A fitted model's guesses:

Calculations on Ca2GeIr2 (No. 71) with ML-r²SCAN yield an ω_p of 4.43 eV.
With ML-r2SCAN+rVV10, we obtain for monolayer BiOCl on Ir(100) a W_ad (unrelaxed) of 0.69 J/m^2.
Calculations on As2GeIrMg2O12 (No. 163) (at 300 K) with ML-r²SCAN yield a monoisotopic lattice thermal conductivity of 8.7 W/m·K.
Calculations on the CuSe2(0001) surface (No. 164) with ML-r2SCAN+D4 yield an E_surf of 0.25 J/m^2.
With ML-r2SCAN with HSE06 band edges, we obtain for a Ge-on-P substitution in P2Zn (No. 96) (remark: further charges may be stable) a (0/+1) CTL above the VBM of 0.27 eV.
Calculations on LiPH8C6O4 (P21/c) with ML-HSE yield an estimated energy band gap of 4.79 eV.
Calculations on Ac2Hg3S12Y4 (No. 12) with ML-r2SCAN+rVV10 yield a direction-averaged phonon thermal conductivity of the isotopically pure crystal at room temperature from the Boltzmann transport equation with r2SCAN of 1.41 W/m·K.
With ML-r2SCAN with HSE06 band edges, we obtain for AlGaSb2(110) covered by Zr3In (remark: this method failed a lab check) an n-type Schottky barrier height of 0.34 eV.